ScBe4Al (F-43m) by ML-DFT (r2SCAN) => ρ(300 K) 14.3 μΩ·cm
Mo3W on amorphous ZrO2 with 4.5 O/nm² between them by ML-DFT (r2SCAN) (remark: a learned potential made the glass) => unrelaxed work of adhesion 3.25 J m-2
monolayer antimonene on Pb(111) by ML-r2SCAN+rVV10 with HSE06 band edges (remark: this method failed a lab check) => n-type Schottky barrier 0.64 eV
LaPd2Bi (P63/mmc), (10-11) surface plane by ML-DFT (r2SCAN) => r2SCAN Ead(NH3) -0.86 eV
bilayer AgCSO3F3 by ML-r2SCAN+rVV10 (remark: this method failed a lab check) => separation energy per unit area 0.147 J m-2
SmNiPPb25S25 (Pm) by ML-DFT (r2SCAN) => formation energy from the elements -0.66 eV/atom
CaB2O3(OH)2 (P21) by ML-r2SCAN+rVV10, quasi-harmonic to first order => r2SCAN-calculated average linear thermal expansivity at room temperature 10.4 ppm/°C
tantalum oxyphosphate (TaO(PO4)) (Pna21), point defect P_i by ML-hybrid DFT (HSE06) (remark: further charges may be stable) => (+/0) donor level above the valence band 4.46 eV
Ca9B4Sb6P4 (Pmn21) by ML-r2SCAN+rVV10 => K0 50.7 GPa
double perovskite barium nickel tungstate, paired Ni-on-W and W-on-Ni antisites, charge: 0 by ML-r2SCAN+U => site-exchange energy for two neighboring atoms 3.75 eV
PbZr0.75Sn0.25O3/Ba0.5Sr0.5TiO3 on LaScO3(001) by an ML model of a dielectric-dependent hybrid+SOC (remark: this method failed a lab check) => conduction band lineup (Ba0.5Sr0.5TiO3 measured from PbZr0.75Sn0.25O3) -0.58 eV
BaTm2O4 (Cmcm), (021) surface plane by ML-DFT (r2SCAN) => γ_surf 1.04 J m-2
Ti2AlGaSe6 (P63/mmc) by ML-r2SCAN+rVV10 => K0 36.5 GPa
GaN(10-10) (P63mc)/MnTe(10-10) (P63/mmc) junction by ML-r2SCAN+rVV10 with HSE06 band edges => valence band lineup (GaN measured from MnTe) -1.96 eV
TiWTe4 (Pmn21), (110) surface plane by ML-DFT (r2SCAN) => vacuum work function 4.86 eV
K2Sn2Se5 (C2/c), neutral Se vacancy, Se-rich by ML-r2SCAN+rVV10 => formation energy E_f 1.29 eV
Ba3CaP2Br2 (Cm) by ML-DFT (r2SCAN) => shear modulus 15.8 GPa
interface of In0.5625Al0.4375As0.9375P0.0625 with InxGa1−xAs (x = 0.4375) on In0.5Al0.5As(001) by ML-HSE06+SOC (remark: this method failed a lab check) => valence band lineup (In0.5625Al0.4375As0.9375P0.0625 measured from In0.4375Ga0.5625As) -0.27 eV
YSc2P2S (Pmm2) by ML-DFT (r2SCAN) => formation energy from the elements -1.93 eV/atom
Ni3Ge2 (Pmma) by ML-DFT (r2SCAN) => shear modulus 73 GPa
Gd3Si5 in contact with GaN(0001) by ML-r2SCAN with HSE06 band edges (remark: this method failed a lab check; 4f levels left out) => n-type Schottky barrier 0.60 eV
BeGa4S7 (Imm2), migration of the Ga interstitial, ion charge: 3, path: the easiest by ML-HSE06 on a learned potential's paths => activation barrier for hopping 0.84 eV
amorphous (ZnO)0.41(WO3)0.32(SiO2)0.27 by ML-r2SCAN with HSE06's shift (remark: a learned potential made the glass; this method failed a lab check) => predicted E_Tauc 4.42 eV
Ru(10-10) (P63/mmc) on a Ba4Sb2O(001) (I4/mmm) substrate by ML-r2SCAN+rVV10 (remark: this method failed a lab check) => work of separation per unit area 1.76 J m-2
Ac3GaTe6 (P21212) by ML-DFT (r2SCAN) => clamped-ion permittivity ε∞ computed with the r2SCAN functional 9.1
PtPO4 (Imm2) by ML-DFT (r2SCAN) => predicted energy band gap 0.40 eV
Cu2ZrTiO6 (P4mm), Ti on Zr's site by ML-r2SCAN with HSE06 band edges (remark: further charges may be stable) => (0/−) acceptor level above the valence band 2.77 eV
R-3m GeSb2Te4(0001) on C2/c Cu6Sn5(001) by ML-r2SCAN+rVV10 (remark: this method failed a lab check) => work of separation per unit area 0.73 J m-2
Cu3HgF6 (P21/c) by ML-DFT (r2SCAN) => K0 51.9 GPa
La2Zr2O7 (Fd-3m), interstitial H, in the growth that favours it most by ML-r2SCAN with HSE06 band edges (remark: further charges may be stable) => ΔHf (EF = E_VBM + Eg/2) 0.83 eV
amorphous Al0.57Lu0.27Si0.16O0.431N0.766 by ML-r2SCAN with HSE06's shift (remark: a learned potential made the glass; this method failed a lab check) => predicted E_Tauc 4.06 eV
amorphous Zn49Ga27Hf14Sn10 oxide by ML-DFT (r2SCAN) (remark: a learned potential made the glass) => static relative permittivity 14.1